Estimates for ideal, clean interfaces

ML-r2SCAN+rVV10 predicts that a Sb(0001)/SiO2(100) (rutile type) stack (remark: this method failed a lab check: a work of adhesion's change between two substrates) has a separation work of 0.2 J/m^2. ML-r2SCAN+rVV10 gives Cmcm YSi(010) on R-3m NaN3(11-20) (remark: this method failed a lab check: work of separation) an ideal work of separation (W_sep) of 0.6 J/m^2. ML-r2SCAN+rVV10 predicts that Fm-3m Cs2SnCl6(100) on I4/mmm Ca4As2O(001) has an ideal work of separation (W_sep) of 0.2 J/m^2. ML-r2SCAN+rVV10 gives Pm-3m Cu3Au(100) on P4/nmm ZrSiS(001) an ideal work of separation (W_sep) of 1.5 J/m^2. ML-r2SCAN+rVV10 predicts that a HfSi(110)/Cu(100) stack has an ideal work of separation (W_sep) of 3 J/m^2. ML-r2SCAN+rVV10 gives a RbDyO2(10-14)/Si2N2O(110) stack an ideal work of separation (W_sep) of 1.6 J/m^2. ML-r2SCAN+rVV10 predicts that a CoAl(110)/Cs2TeBr6(111) stack (remark: this method failed a lab check: work of separation) has an ideal work of separation (W_sep) of 0.3 J/m^2. ML-r2SCAN+rVV10 gives a Hf3Ge2(110)/cubic ZnS(111)A stack (remark: this method failed a lab check: work of separation) an ideal work of separation (W_sep) of 2.1 J/m^2. ML-r2SCAN+rVV10 gives a MoN(10-10)/LaCuO2(01-12) stack (remark: this method failed a lab check: work of separation) an ideal work of separation (W_sep) of 1.4 J/m^2. ML-r2SCAN+rVV10 gives Fm-3m PbF2(110) on I-42d CdGeAs2(110) an ideal work of separation (W_sep) of 0.7 J/m^2. ML-r2SCAN+rVV10 gives a TiH2(101)/IrF3(01-12) stack (remark: this method failed a lab check: work of separation) an ideal work of separation (W_sep) of 2.3 J/m^2. ML-r2SCAN+rVV10 gives a Ru(0001)/FeSn(10-10) stack an ideal work of separation (W_sep) of 3.2 J/m^2. ML-r2SCAN+rVV10 predicts that CuPd(110) on LiCl(110) (rock salt structure) (remark: this method failed a lab check: a work of adhesion's change between two substrates) has a separation work of 0.7 J/m^2. ML-r2SCAN+rVV10 predicts that I-42d AgInSe2(101) on Fm-3m KCl(110) has an ideal work of separation (W_sep) of 0.3 J/m^2. ML-r2SCAN+rVV10 gives a BiGaO3(001)/KF(100) stack an ideal work of separation (W_sep) of 0.5 J/m^2. ML-r2SCAN+rVV10 predicts that a Cd(10-10)/TiTc(110) stack has an ideal work of separation (W_sep) of 2.5 J/m^2. ML-r2SCAN+rVV10 gives a cubic TaN(100)/TiB2(0001) stack an ideal work of separation (W_sep) of 4.5 J/m^2. ML-r2SCAN+rVV10 gives a Ti3Al(10-10)/V(100) stack an ideal work of separation (W_sep) of 4.2 J/m^2. ML-r2SCAN+rVV10 predicts that a Ru(10-10)/TaAs(101) stack has an ideal work of separation (W_sep) of 4.3 J/m^2. ML-r2SCAN+rVV10 gives a HfMo2(111)/SrMg2Sb2(0001) stack (remark: this method failed a lab check: work of separation) an ideal work of separation (W_sep) of 2.5 J/m^2. ML-r2SCAN+rVV10 predicts that P312 SrGeTeO6(0001) on P3121 GeO2(10-10) has an ideal work of separation (W_sep) of 0.9 J/m^2. ML-r2SCAN+rVV10 predicts that a LaSn3(100)/YIr2(100) stack has an ideal work of separation (W_sep) of 2.8 J/m^2. ML-r2SCAN+rVV10 gives a ZnGa2O4(110)/BeS(110) stack an ideal work of separation (W_sep) of 1.4 J/m^2. ML-r2SCAN+rVV10 gives a cubic NbN(100)/Pm(0001) stack an ideal work of separation (W_sep) of 2.3 J/m^2.